Estimates for ideal, clean interfaces

With ML-r²SCAN+rVV10, we obtain for Fm-3m Ir(111) on P-3m1 HfTe2(0001) a work of separation of 1.2 J/m².